CaMgAl<sub>2</sub>Pt (Cmcm) by ML-r²SCAN → universal anisotropy index 1.0
LaFeSeNb<sub>2</sub> (P4/mbm) by ML-r²SCAN → elastic constant (C11) 178 GPa